crystal & symmetry & functional & estimated E$_{gap}$ [eV] \\
\hline
RbCuTe & P63/mmc & ML-HSE06 hybrid DFT & 1.58 \\
monoclinic GeO$_3$Si$_2$Te$_3$ & Cm, #8 & ML-HSE06 with spin-orbit coupling & 1.35 \\